## amorphous Zn48Sn23W14Ag15 oxide
ML-r2SCAN meta-GGA results
remark: a learned potential made the glass
zero-frequency dielectric constant: 15.8

## Sr₄Sn₃Ir₆Pt₂PbO₂₄ [P2/m, No. 10], interstitial O (Oᵢ)
ML-HSE06 hybrid DFT results
remark: further charges may be stable
charge-state transition level (+1/0) referenced to the VBM: 0.22 eV

## YPt₂In [Fm3̄m, No. 225], neutral vacant Pt site (VPt), platinum-rich environment
ML-r2SCAN meta-GGA results
formation enthalpy: 0.68 eV

## a-Sn₀.₄₄Zn₀.₄₂Mg₀.₁₄O₁.₄₄
ML-r²SCAN+rVV10 results
remark: a learned potential made the glass
E_form: -1.83 eV atom⁻¹